Compound & Symmetry & System & Theory & Result \\
\hline
ScAgInSn & Pmmm & (201) face & an ML model of the study of adsorption in HSE06+D4 (starting from r²SCAN's structures) & adsorption energy of Cl by HSE06+D4 -2.04 eV \\
Sb$_6$As$_2$Pd$_4$Pt$_3$Rh$_9$ & P1 & (01$\bar{1}$) face & ML-RPBE & adsorption energy of S by RPBE -0.94 eV \\